{"compound": "Al7Sr8", "space_group": "P213", "method": "ML-r²SCAN, quasi-harmonic to first order", "mean linear thermal expansion at 300 K by r2SCAN [10⁻⁶/K]": 16.5}
{"compound": "beta-tellurium trioxide", "method": "ML-r2SCAN", "estimated band gap [eV]": 1.87}
{"compound": "As3LaLi6", "space_group": "P63mc", "system": "La_As center, in the growth that favours it most", "method": "ML-r²SCAN with HSE06 band edges", "remark": "further charges may be stable", "formation energy with Fermi level in mid gap [eV]": 2.51}
{"compound": "C6H9N5Pd", "space_group": "P-1", "method": "ML-r²SCAN+rVV10", "estimated band gap [eV]": 2.90}
{"compound": "two-layer TaOS slab", "method": "ML-r²SCAN+rVV10", "remark": "this method failed a lab check", "work of separation [J/m²]": 0.340}
{"compound": "Ba2Li2Te3", "space_group": "C2/m", "system": "(20-1) facet", "method": "ML-r²SCAN+rVV10", "surface energy [J/m²]": 0.42}
{"compound": "F7SnY", "space_group": "P21/c", "method": "ML-r2SCAN", "electronic permittivity": 2.19}
{"compound": "NPdPtSr2", "space_group": "P4/mmm", "system": "V_N[0] center, N-rich", "method": "ML-r2SCAN", "defect formation energy [eV]": 1.84}
{"compound": "NaF(110)–CuPd(110) interface", "method": "ML-r²SCAN+rVV10 with HSE06 band edges", "electron barrier [eV]": 3.93}
{"compound": "C7CaO16Zr", "space_group": "C2/m", "method": "ML-PBE0", "electronic permittivity": 2.46}
{"compound": "La6Mn4Mo2Si6Sr3", "space_group": "P321", "system": "(0001) facet", "method": "ML-r2SCAN", "surface energy [J/m²]": 0.77}
{"compound": "NaNb0.5Sb0.5O3/Ba0.5Sr0.5Zr0.25Sn0.75O3 heterojunction, coherently strained to (001)-oriented SrTiO3", "method": "an ML model of a dielectric-dependent hybrid with spin–orbit coupling", "remark": "this method failed a lab check", "hole barrier from the first layer into the second [eV]": 0.05}
{"compound": "CaIn/HfO2 interface", "method": "ML-r2SCAN", "remark": "a learned potential made the glass; this method failed a lab check", "effective work function [eV]": 3.28}
{"compound": "bilayer TaAl2Pt2", "method": "ML-r²SCAN+rVV10", "remark": "this method failed a lab check", "work of separation [J/m²]": 0.417}
{"compound": "amorphous In46Ge34As20 oxide", "method": "ML-r²SCAN+rVV10", "remark": "a learned potential made the glass", "Young's modulus [GPa]": 83}
{"compound": "C12H19NOZn", "space_group": "P-1", "method": "ML-r²SCAN+rVV10", "hole mass [m_e]": 8.4}
{"compound": "Ca12Pd17", "space_group": "I-43m", "system": "(100) facet", "method": "ML-r2SCAN", "work function [eV]": 3.04}
{"compound": "Br6NaTa", "space_group": "R-3", "method": "ML-r²SCAN+rVV10", "mean electron mass [electron masses]": 2.08}
{"compound": "GaGeO9PW", "space_group": "R3", "system": "at 300 K", "method": "ML-r2SCAN", "isotopically pure lattice thermal conductivity [W/(m K)]": 3.8}
{"compound": "amorphous In53Zn29Zr18 oxide", "method": "ML-r2SCAN", "remark": "a learned potential made the glass", "static dielectric constant": 17.2}
{"compound": "Al2Mn3O22Se4V4", "space_group": "Cmcm", "method": "ML-r²SCAN+U and HSE06", "electronic permittivity": 3.68}
{"compound": "Al2SbSe", "space_group": "R3m", "method": "ML-r²SCAN+D4", "estimated band gap [eV]": 0.00}
{"compound": "Bi2CoHf2Rh", "space_group": "Pm", "method": "ML-r2SCAN", "shear modulus [GPa]": 66}
{"compound": "Al(001) on MgCO3(10−14) (calcite structure)", "method": "ML-r²SCAN+rVV10", "remark": "this method failed a lab check", "work of separation [J/m²]": 0.33}